| compound | space group | case | functional | remark | result |
|---|---|---|---|---|---|
| trigonal Li$_5$Mg$_3$NbGe$_6$N$_4$O$_{14}$ | P3, trigonal | - | ML-DFT-r2SCAN | - | static k value 7.9 |
| CaAcPmTiO6 | F-43m | (110) surface | ML-DFT-r2SCAN | 4f levels left out | ionization energy 5.90 eV |
| ε-In$_2$S$_3$ | - | chromium-for-indium substitution, Δμ at the growth limit of lowest defect ΔH$_f$ | ML-r²SCAN with HSE06 band edges | further charges may be stable | ΔH$_f$ (E$_F$ = E$_{VBM}$ + E$_g$/2) 0.40 eV |
| (201)-oriented orthorhombic Nb$_3$Cr$_2$In surface | Pmma, orthorhombic | - | ML-RPBE | - | N adsorption energy (RPBE) -2.02 eV |
| F-43m AlSb(110) on R-3m KSmS2(0001) | - | - | ML-r²SCAN+rVV10 with HSE06 band edges | 4f levels left out | valence band lineup (AlSb measured from KSmS$_2$) -0.70 eV |
| a-Sb$_{29}$Si$_{28}$Te$_{27}$S$_{16}$ | - | - | ML-r²SCAN+rVV10 | a learned potential made the glass | E 25.0 GPa |
| Pd(001) bonded to ε-TaN-type TaN(11$\bar{2}$0) | - | - | ML-r²SCAN+rVV10 | this method failed a lab check | ideal work of separation (W$_{sep}$) 2.69 J/m² |
| trigonal Ca$_3$Cu$_2$Zn$_2$As$_4$ | P$\bar{3}$m1, trigonal | oxygen-for-arsenic substitution, Δμ at the growth limit of lowest defect ΔH$_f$ | ML-r²SCAN with HSE06 band edges | further charges may be stable | ΔH$_f$ (E$_F$ = E$_{VBM}$ + E$_g$/2) 2.27 eV |
| single-layer PtSe$_2$/Al(100) interface | - | - | ML-r²SCAN+rVV10 | - | unrelaxed separation energy per unit area 0.62 J/m² |
| tetragonal ordered Hg$_{0.25}$Cd$_{0.75}$Te | P$\bar{4}$m2, tetragonal | lithium-for-mercury substitution | ML-r²SCAN+rVV10 with HSE06 band edges | further charges may be stable | (0/-) thermodynamic transition level above the valence band edge 0.03 eV |
| (10$\bar{1}$1)-oriented rhombohedral Y$_2$TiO surface | R$\bar{3}$m, rhombohedral | - | ML-DFT-r2SCAN | - | E$_{vac}$ − E$_F$ 3.03 eV |
| tetragonal Cu$_2$ZnSnS$_4$ | I$\bar{4}$, tetragonal | iridium-for-tin substitution, Δμ at the growth limit of lowest defect ΔH$_f$ | ML-r²SCAN with HSE06 band edges | further charges may be stable | ΔH$_f$ (E$_F$ = E$_{VBM}$ + E$_g$/2) 1.94 eV |
| tetragonal BaNi$_2$Sb$_2$ | I4/mmm, tetragonal | - | ML-DFT-r2SCAN | - | predicted electronic band gap 0.00 eV |
| tetragonal AgTlS$_2$ | I$\bar{4}$2d, tetragonal | - | ML-r²SCANh | - | static k value 14.0 |
| a-C$_{44}$H$_{22}$Si$_{34}$ (density 2.447 g/cm³) | - | - | ML-r²SCAN+rVV10 | a learned potential made the glass | E$_{form}$ 0.09 eV per atom |
| (0001)-oriented rhombohedral Lu$_6$WO$_{12}$ surface | R$\bar{3}$, rhombohedral | - | ML-RPBE | - | H adsorption energy (RPBE) 0.43 eV |
| tetragonal CuMg$_2$InS$_4$ | I$\bar{4}$2m, tetragonal | tin-for-indium substitution, Δμ at the growth limit of lowest defect ΔH$_f$ | ML-r²SCAN with HSE06 band edges | further charges may be stable | ΔH$_f$ (E$_F$ = E$_{VBM}$ + E$_g$/2) 0.43 eV |
| monoclinic Al$_2$SiO$_5$ | C2/c, monoclinic | - | ML-DFT-r2SCAN | - | predicted electronic band gap 6.77 eV |
| cubic NpSb$_{12}$ | Fm$\bar{3}$m, cubic | - | ML-DFT-r2SCAN | - | ħω_p 3.87 eV |
| double-layer Ti$_2$SbTe$_2$ | - | - | ML-r²SCAN+rVV10 | this method failed a lab check | interfacial work of separation 0.382 J/m² |
| a-Ge$_{39}$Se$_{33}$Te$_{20}$Si$_8$ | - | - | an ML model of a learned potential | - | density 4.62 g/cm^3 |
| amorphous Hf51Ni49 oxide | - | - | ML-r²SCAN with HSE06's shift | a learned potential made the glass; this method failed a lab check | predicted E$_g$ (Tauc) 4.55 eV |
| (01$\bar{1}$2)-oriented rhombohedral BaTi$_4$(PO$_4$)$_6$ surface | R$\bar{3}$, rhombohedral | from the bulk band edges | ML-DFT-HSE06 | - | ionization energy 9.66 eV |
| triclinic C$_{13}$H$_{11}$ClO$_4$ | P$\bar{1}$, triclinic | - | ML-r²SCAN+rVV10 | - | average electron effective mass 7.4 m_e |